Estimates for ideal, clean interfaces

film of tetragonal Sn (100) on cubic RbCaF3 (110)
functional: surrogate r2SCAN+rVV10
remark: this method failed a lab check: work of separation
work of separation: 0.5 J m⁻²

Ni (001) bonded to CaWO4 (112)
functional: surrogate r2SCAN+rVV10
remark: this method failed a lab check: a work of adhesion's change between two substrates
work of separation: 1.1 J m⁻²

film of trigonal Ti6O (0001) on cubic GeTe (111)
functional: surrogate r2SCAN+rVV10
remark: this method failed a lab check: work of separation
work of separation: 2.8 J m⁻²

film of cubic YNi2 (110) on cubic ScB12 (110)
functional: surrogate r2SCAN+rVV10
work of separation: 4.7 J m⁻²

film of hexagonal Mo2GaC (0001) on cubic PdSb2 (111)
functional: surrogate r2SCAN+rVV10
work of separation: 3.2 J m⁻²

film of tetragonal NdOCl (001) on cubic TiCoSb (110)
functional: surrogate r2SCAN+rVV10
work of separation: 0.6 J m⁻²

film of cubic Fe3Al (100) on cubic TiNiSn (100)
functional: surrogate r2SCAN+rVV10
remark: this method failed a lab check: work of separation
work of separation: 3.4 J m⁻²

film of cubic Ni3Ge (110) on W (110) (Pm-3n)
functional: surrogate r2SCAN+rVV10
work of separation: 5.7 J m⁻²